Estimated by a model fitted to DFT

{"formula": "TiO2", "sg": "P42/mnm", "case": "Mn migration by the interstitial mechanism, rutile, charge +1", "xc": "ML-r2SCAN", "migration barrier [eV]": 1.04}
{"formula": "CdTe", "sg": "#216", "case": "diffusion of interstitial Co, zinc-blende, q=+2", "xc": "ML-r2SCAN", "migration barrier [eV]": 0.49}